## tetragonal CaScAuAl [P4/nmm, no. 129]
ML-DFT-r2SCAN results
intensity reflection coefficient at 633 nm: 54 %

## monoclinic Ba4MgTiInPd4 [C2/m, no. 12]
ML-DFT-r2SCAN results
intensity reflection coefficient at 633 nm: 53 %

## tetragonal Fe3Ir4O [P4/mmm, no. 123]
ML-DFT-r2SCAN results
intensity reflection coefficient at 633 nm: 64 %

## tetragonal TaNb2Ru [P4/mmm, no. 123]
ML-DFT-r2SCAN results
intensity reflection coefficient at 633 nm: 64 %

## HfCo6Zn5 [Cmmm]
ML-DFT-r2SCAN results
intensity reflection coefficient at 633 nm: 54 %

## tetragonal Ag5MoSe [P4/mmm, no. 123]
ML-DFT-r2SCAN results
intensity reflection coefficient at 633 nm: 51 %

## PrNiGe2 [Cmmm]
ML-DFT-r2SCAN results
intensity reflection coefficient at 633 nm: 48 %

## trigonal Sc2Ti5Al5Ir12 [P-3m1, no. 164]
ML-DFT-r2SCAN results
intensity reflection coefficient at 633 nm: 49 %

## Mg2NbS2 [P63/mmc]
ML-r2SCAN+rVV10 results
intensity reflection coefficient at 633 nm: 41 %

## orthorhombic Sr3Ag9Ge2 [Immm, no. 71]
ML-DFT-r2SCAN results
intensity reflection coefficient at 633 nm: 66 %

## Y2Sc2V2GaO5 [R-3m]
ML-DFT-r2SCAN results
intensity reflection coefficient at 633 nm: 41 %

## cubic YHfCu2 [Fm-3m, no. 225]
ML-DFT-r2SCAN results
intensity reflection coefficient at 633 nm: 51 %

## orthorhombic Ba2Rh5Zn5 [Pmmm, no. 47]
ML-DFT-r2SCAN results
intensity reflection coefficient at 633 nm: 60 %

## Ga15Ag2IrPt6 [P-6m2]
ML-DFT-r2SCAN results
intensity reflection coefficient at 633 nm: 63 %

## tetragonal PmTi2Si2 [I4/mmm, no. 139]
ML-DFT-r2SCAN results
intensity reflection coefficient at 633 nm: 50 %

## cubic Sr2TiAl8Zn8Cr [Fm-3m, no. 225]
ML-DFT-r2SCAN results
intensity reflection coefficient at 633 nm: 62 %

## triclinic Tb9Mg2Cd6Ag [P1, no. 1]
ML-DFT-r2SCAN results
intensity reflection coefficient at 633 nm: 53 %

## tetragonal Al2GaCu14Ag5 [I4/mmm, no. 139]
ML-DFT-r2SCAN results
intensity reflection coefficient at 633 nm: 82 %

## tetragonal Hf2PdAl [P4/mmm, no. 123]
ML-DFT-r2SCAN results
intensity reflection coefficient at 633 nm: 59 %

## orthorhombic Nb6ZnIn [Cmmm, no. 65]
ML-DFT-r2SCAN results
intensity reflection coefficient at 633 nm: 60 %

## monoclinic YMgRh2IrZn [Cm, no. 8]
ML-DFT-r2SCAN results
intensity reflection coefficient at 633 nm: 58 %

## Fe2Ag3Ge5Ir3 [Cm]
ML-DFT-r2SCAN results
intensity reflection coefficient at 633 nm: 53 %

## orthorhombic Zr2AlPd [Cmc21, no. 36]
ML-DFT-r2SCAN results
intensity reflection coefficient at 633 nm: 56 %

## monoclinic Ba7Mg7Ga11Cu17 [C2/m, no. 12]
ML-DFT-r2SCAN results
intensity reflection coefficient at 633 nm: 62 %